Compound	Space group	Theory	Onset of direct absorption at 10 per μm [eV]
SrCdF$_{4}$	No. 148	ML-r²SCAN shifted to the HSE06 gap+SOC	7.32